| Crystal | Space group | Theory | Imaginary part of the interband dielectric function at 0.75 eV |
|---|---|---|---|
| KCaCu10 | P6/mmm | ML-r2SCAN | 37 |
| ZnAl3 | P42/mnm | ML-r2SCAN | 92 |
| tetragonal Y₂Pd₈P | P4/mmm | ML-r2SCAN | 19 |
| tetragonal Mn₃RuN | P4̄m2 | ML-r2SCAN | 43 |
| orthorhombic CaAuZn₅ | Pnma | ML-r2SCAN | 63 |
| tetragonal Sc₅Zr₄Rh | P4/mmm | ML-r2SCAN | 52 |
| tetragonal EuCu₄Al₈ | I4/mmm | ML-r2SCAN | 67 |
| hexagonal Sc₆GaTe₂ | P6̄2m | ML-r2SCAN | 28 |
| ScSnBi | P63/mmc | ML-r2SCAN+rVV10 | 56 |
| triclinic MgAl₃ZnGa₃Ni₄Au₄ | P1 | ML-r2SCAN | 40 |
| rhombohedral La₅Si₃ | R3̄ | ML-r2SCAN | 33 |
| orthorhombic La₄PBa₃ | Cmmm | ML-r2SCAN+rVV10 | 39 |
| orthorhombic NbWB | Cmcm | ML-r2SCAN | 43 |
| tetragonal Ca₂La₁₀As₃N₇ | I4/mmm | ML-r2SCAN+rVV10 | 8 |
| cubic TbCu₄Au | F4̄3m | ML-r2SCAN | 54 |
| cubic HfReSi₄ | F4̄3m | ML-r2SCAN | 25 |
| trigonal Ti₄InW₇N₁₁ | P31m | ML-r2SCAN | 37 |
| BaAu3Al4 | I-42d | ML-r2SCAN | 51 |
| MnCoSi2 | P21 | ML-r2SCAN | 28 |
| Co2Se3S | P-6m2 | ML-r2SCAN+rVV10 | 25 |
| trigonal Mn₃TiC₂As₂ | P3m1 | ML-r2SCAN | 41 |
| orthorhombic TaTi₁₃AlInRh₃ | Pmmm | ML-r2SCAN | 58 |
| tetragonal Co₆PtZn | I4/mmm | ML-r2SCAN | 62 |
| Lu2AsSi2 | Immm | ML-r2SCAN | 22 |